# ML estimates for real and hypothetical materials (not calculations)

According to ML-r²SCAN+rVV10, Ba2 Ge2 O2 S1 Te1 in P3m1 has a ΔEf of -1.8 eV/atom.